Every entry in this file is a machine-learned estimate of what the listed functional would return, not a calculated or measured result. Some random noise has been added.

If you need the binding energy (neutral pair from neutral constituents, isolated defects minus complex) for the (Nb_Si–v_N) defect complex in β-Si3N4, ML-estimated DFT-HSE06 gives about 2.47 eV.
With exchange and correlation described by ML-estimated DFT-HSE06, the binding energy (positive if they attract) (between neutral defects) for a gallium vacancy next to a gallium vacancy in GaSb (gallium antimonide) is about 0.7 eV.
Applied to the (Li_i–Se_S) defect complex in zinc-blende ZnS, ML-estimated DFT-HSE06 gives the binding energy (neutral defects, positive if bound) as 0.6 eV.
For As on O's site next to Pd on Ce's site in ceria (CeO2) (Fm-3m), the binding energy (positive if they attract) (between neutral defects) expected from ML-estimated DFT-HSE06 is about 3.75 eV.
For the binding energy of the complex (> 0 is attractive) for neutral defects of interstitial C complexed with interstitial F in θ-alumina, ML-estimated DFT-HSE06 yields about 4.0 eV.
The ML-estimated DFT-HSE06 functional places the binding energy (positive if they attract) (between neutral defects) for the Pt$_\text{In}$-Mn$_\text{i}$ associate in IGZO (P2/m, #10, ordered alloy) at 1.39 eV.
